Approximate values from a learned model for known or invented materials

- non-crystalline silicon-arsenic-selenium-sulfur (5 at.% Si, 19 at.% As, 11 at.% Se and 65 at.% S): ML-r²SCAN with HSE06's shift (remark: a learned potential made the glass; this method failed a lab check) estimated Tauc bandgap E_g 2.10 eV
- Hf5Si3–Si(100) interface, with Er segregation: ML-r²SCAN with HSE06 band edges (remark: this method failed a lab check; 4f levels left out) electron injection barrier 0.24 eV
- WSi2(001) [I4/mmm] on ScS(100) [Fm-3m]: ML-r²SCAN+rVV10 (remark: this method failed a lab check) work of separation 1.84 J/m²
- FeIr6Si in Fm-3m, No. 225: ML-r2SCAN estimated band gap E_g 0.00 eV